Estimated by a model fitted to DFT

{"formula": "β-Si3N4", "case": "O occupying one N site and Sc substituting for Si side by side", "xc": "surrogate HSE06", "fixed-charge binding energy (q = -2) [eV]": 0.08}